Surrogate-model predictions

Compound; Space group; System; Method; Remark; Result
wurtzite AlN; -; single Mn atom replacing Al and Mn occupying one Al site side by side; surrogate HSE06; shallow levels aren't counted; +2/+1 level relative to the VBM 0.77 eV
bixbyite Y2O3; -; Ni_Y-Zn_Y pair; ML-predicted HSE06; shallow levels aren't counted; -2/-3 charge-state transition energy above the VBM 4.74 eV
zinc-blende SiGe; F-43m; P on Si's site next to interstitial Co, an ordered alloy; ML-estimated HSE06; -; binding energy (attraction positive) for P_Si(+1) + Co_i(0) → P_Si–Co_i(+1) 0.06 eV
2H-WSe2; P63/mmc; interstitial H immediately neighbouring F substituting for Se; surrogate HSE06; -; equilibrium binding energy at the conduction band's bottom 0.99 eV
ZnS; -; +3 state of Al in interstitial configuration, zinc-blende; ML-HSE06; -; diffusion barrier 1.61 eV
quartz (SiO2); P3221; As_O substitutional defect as a nearest neighbour of one Sn atom in place of a host Si atom; estimated HSE06; shallow levels aren't counted; -1/-2 level, VBM-referenced 7.68 eV
beta-Si3N4; P63/m; Ga_N-La_Si complex; ML-HSE06; -; reaction energy gain for Ga_N(+1) + La_Si(0) → Ga_N–La_Si(+1) 3 eV
monoclinic ZrO2; -; interstitial Cl in the +3 charge state; ML-predicted HSE06; -; migration barrier 2.17 eV
CaF2; Fm-3m; Au_int, q = -1, fluorite-type; surrogate r2SCAN; -; hopping barrier for long-range diffusion 0.94 eV
ferroelectric orthorhombic HfO2; -; As on Hf's site next to Ti on Hf's site; surrogate HSE06; -; pair binding energy (As_Hf(+1) + Ti_Hf(+1) → As_Hf–Ti_Hf(+2)) 0.31 eV
zinc-blende GaP; F-43m; substitutional Sn on the Ga site as a nearest neighbour of Lu at a site normally held by Ga; ML-estimated HSE06; -; binding energy (positive if they attract) (Lu_Ga(0) + Sn_Ga(+1) → Lu_Ga–Sn_Ga(+1)) 0 eV
InGaZnO4; P2/m; Sr on In's site next to Zr on In's site, an ordered alloy; surrogate HSE06; -; charge-neutral pair binding energy 3.01 eV
GaSb-I; -; Hf_Ga-In_Ga complex; ML-predicted HSE06; -; binding energy (Fermi level at the conduction band's bottom) 0.01 eV
fluorite CeO2; -; substitutional P on the O site immediately neighbouring Sc at a site normally held by Ce; ML-HSE06; -; binding energy (positive if they attract) (P_O(-1) + Sc_Ce(-1) → P_O–Sc_Ce(-2)) 0.6 eV
AlAs; F-43m; He_int [+2], zinc-blende; estimated r2SCAN; -; kinetic barrier to long-range diffusion 1 eV
SiC; -; Mo(i) with charge +3, 3C; estimated r2SCAN; -; migration enthalpy 2.58 eV
wurtzite GaN; -; 1NN complex of the Hf-on-Ga substitution with an interstitial C atom; surrogate HSE06; shallow levels aren't counted; +1/0 level relative to the VBM 2.24 eV
rutile GeO2; -; complex of Ti at a Ge site and a C interstitial; ML-predicted HSE06; -; pair binding energy (Ti_Ge(0) + C_i(0) → Ti_Ge–C_i(0)) 0.46 eV
rutile SnO2; -; complex of substitutional indium on the tin sublattice and a copper interstitial; estimated HSE06; shallow levels aren't counted; +2/+1 charge-state transition energy above the VBM 0.5 eV
α-Al2O3; -; K_Al substitution next to tantalum replacing an aluminum atom; ML-HSE06; shallow levels aren't counted; (-3/-4) level measured from the valence band maximum 8.07 eV
MgO; Fm-3m; interstitial Mg and B substituting for Mg side by side; surrogate HSE06; -; complex binding energy with E_F at the conduction band's bottom 4.13 eV
rhombohedral YOF; -; +5 state of interstitial Sb atoms; ML-r2SCAN; -; activation energy for migration 2.99 eV
Hf0.5Zr0.5O2 in hafnia's polar orthorhombic form, with Hf and Zr in alternate (001) planes; -; V_O defect with Se at a site normally held by O as its nearest neighbour; ML-estimated HSE06; -; fixed-charge binding energy for Se_O(0) + v_O(+1) → Se_O–v_O(+1) 0.81 eV
monoclinic Ga2O3; -; Si_Ga substitution beside a C_Ga substitution; ML-predicted HSE06; -; binding energy associated with C_Ga(+1) + Si_Ga(+1) + 2 e⁻ → C_Ga–Si_Ga(0) 0.33 eV